{"compound": "SrSiCdS3", "space_group": "No. 2", "method": "ML-DFT (r2SCAN)", "highest longitudinal phonon frequency at gamma [cm-1]": 560}
{"compound": "LaTi3N5", "space_group": "P212121", "method": "ML-DFT (r2SCAN)", "largest longitudinal e [C/m²]": 1.0}
{"compound": "Al2GaP3", "space_group": "No. 9", "system": "P_Al, in the growth limit that most favours this defect", "method": "ML-r²SCAN with HSE06 band edges", "remark": "further charges may be stable", "formation energy with Fermi level at valence band top (charge 0) [eV]": 2.2}
{"compound": "a-As15Ca65Lu20", "method": "ML-r²SCAN+rVV10", "remark": "a learned potential made the glass", "mean bond length [Å]": 3.44}
{"compound": "MnSi2O6", "space_group": "P42/mnm", "method": "ML-r²SCAN+U+rVV10", "magnetisation [T]": 0.00}
{"compound": "RuCr3O6", "space_group": "No. 62", "method": "ML-r²SCAN+U", "highest phonon frequency [cm-1]": 708}
{"compound": "MgRb4P2", "space_group": "No. 166", "method": "ML-r²SCAN with spin–orbit coupling", "valence spin splitting [meV]": 0.0}
{"compound": "MoLa3C3", "space_group": "No. 176", "method": "ML-DFT (r2SCAN)", "least unscreened plasma energy over polarisations [eV]": 1.3}